Output of a DFT surrogate for materials that may not exist (not simulated directly):

ML-DFT-HSE06 predicts that amorphous SiO₂-Ta₂O₅-Al₂O₃ (molar ratio 57.1:22.1:20.7) (remark: a learned potential made the glass) has a predicted electronic band gap taking tail states into account of 4.92 eV.
ML-DFT-r2SCAN predicts that amorphous SiO₂-Y₂O₃-La₂O₃ (molar ratio 58.2:24.8:17) (remark: a learned potential made the glass) has a predicted electronic band gap taking tail states into account of 4.50 eV.